formula & symmetry & case & theory & result \\
\hline
tetragonal Cu1 O2 Zn1 & I41/amd, No. 141 & - & ML-r2SCAN & shear modulus 61 GPa \\
hexagonal B3 Cl3 Te3 & P63/m, No. 176 & (10-10) surface plane & ML-r²SCAN+rVV10 & surface energy 0.13 J/m2 \\